Estimates for ideal, clean interfaces

Compound & Functional & Remark & W$_{sep}$ [J/m^2] \\
\hline
cubic Li$_{2}$AgSb(100) on β-Li$_{3}$Sb(100) & ML-predicted r2SCAN+rVV10 & - & 1.73 \\
monoclinic MoTe$_{2}$(001) on hexagonal CdSe(10$\bar{1}$0) & ML-predicted r2SCAN+rVV10 & this method failed a lab check: work of separation & 0.27 \\
monoclinic Nb$_{2}$Se(100) on CsCl-type TiTc(110) & ML-predicted r2SCAN+rVV10 & - & 3 \\
Sn(100) on Ti5Si3(10−10) (Mn5Si3 structure) & ML-predicted r2SCAN+rVV10 & this method has passed no lab check, and failed one on pairs that react & 1.97 \\
rhombohedral calcium cyanamide (01-12) on tetragonal copper zinc germanium sulfide (001) & ML-predicted r2SCAN+rVV10 & - & 0.62 \\
cubic ZrRu(110) on face-centered cubic Pt(100) & ML-predicted r2SCAN+rVV10 & - & 5.61 \\
hexagonal Hf(10$\bar{1}$1) on β-Ta$_{2}$N(11$\bar{2}$$\bar{1}$) & ML-predicted r2SCAN+rVV10 & - & 5.29 \\
hexagonal HfB$_{2}$(0001) on cubic Ba$_{3}$SnO(100) & ML-predicted r2SCAN+rVV10 & - & 2.17 \\